Within ML-r²SCAN, the Ir-Pd-Pt compound IrPdPt (space group No. 12) is found to have a Fermi velocity v$_F$ (rms) of 3.88 ×10⁵ m/s.
La2AuMn6P4 (space group R-3m) was studied in ML-r²SCAN, where its Fermi velocity v$_F$ (rms) equals 2.32 ×10⁵ m/s.
Within ML-r2SCAN+rVV10, SiZr$_2$Se$_5$ (space group No. 140) is found to have a Fermi velocity v$_F$ (rms) of 3.06 ×10⁵ m/s.
the In-Cu compound InCu$_6$ (space group No. 63) was studied in ML-r²SCAN, where its Fermi velocity v$_F$ (rms) equals 9.0 ×10⁵ m/s.
the Ba-La-Ga-Cu compound BaLa$_{17}$Ga$_{13}$Cu$_2$ (space group No. 65) was studied in ML-r²SCAN, where its Fermi velocity v$_F$ (rms) equals 2.29 ×10⁵ m/s.
Within ML-r²SCAN, the Ta-V-Au compound TaV$_2$Au$_2$ (space group No. 127) is found to have a Fermi velocity v$_F$ (rms) of 2.55 ×10⁵ m/s.
titanium zirconium carbide (Ti$_2$ZrC$_3$) (space group No. 164) was studied in ML-r²SCAN, where its Fermi velocity v$_F$ (rms) equals 6.53 ×10⁵ m/s.
Within ML-r²SCAN, neptunium copper silicide (NpCu$_2$Si$_2$) (space group No. 129) is found to have a Fermi velocity v$_F$ (rms) of 4.16 ×10⁵ m/s.
Within ML-r²SCAN, Ni$_3$SbSi$_2$ (space group No. 59) is found to have a Fermi velocity v$_F$ (rms) of 6.54 ×10⁵ m/s.
niobium chromium carbide (NbCrC$_3$) (space group No. 63) was studied in ML-r²SCAN, where its Fermi velocity v$_F$ (rms) equals 2.71 ×10⁵ m/s.
Within ML-r²SCAN, niobium phosphide (NbP) (space group No. 187) is found to have a Fermi velocity v$_F$ (rms) of 4.40 ×10⁵ m/s.
Within ML-r²SCAN, Ba2Au6GaSi (space group Fm-3m) is found to have a Fermi velocity v$_F$ (rms) of 8.3 ×10⁵ m/s.
Ir$_2$Ag$_7$Cu$_7$TiMg$_8$S$_7$ (space group No. 5) was studied in ML-r²SCAN, where its Fermi velocity v$_F$ (rms) equals 3.67 ×10⁵ m/s.
Within ML-r2SCAN+rVV10, the Ti-Ni-Bi compound Ti$_2$Ni$_3$Bi$_3$ (space group No. 44) is found to have a Fermi velocity v$_F$ (rms) of 2.76 ×10⁵ m/s.
Within ML-r²SCAN, Cu$_5$Zn$_{14}$Ca$_2$Sr$_4$Ge$_2$ (space group No. 1) is found to have a Fermi velocity v$_F$ (rms) of 4.78 ×10⁵ m/s.
the Y-Zr-Ir compound YZrIr$_4$ (space group No. 216) was studied in ML-r²SCAN, where its Fermi velocity v$_F$ (rms) equals 3.35 ×10⁵ m/s.